Estimates from a network trained on simulations for real and hypothetical materials (not calculations)

We ran ML-RPBE on the Ir₅RuSc₆ (1 5 1) surface in Cmmm and found that its adsorption energy of atomic nitrogen at the GGA-RPBE level is -0.90 eV.
We ran ML-r²SCAN on the Al₂ScGe (1 1 0) surface in Pmc2₁ and found that its r²SCAN ΔE_ads(H) is -0.41 eV.
When the (001) surface of HgMg2ZnTe4 in P-4m2 is calculated with ML-RPBE, the RPBE Ead(CH₃) is 1.83 eV.
We ran ML-RPBE on the (100) surface of LaNdZn2Ga2Pt in P42/mnm and found that its adsorption energy of atomic hydrogen at the GGA-RPBE level is -0.46 eV.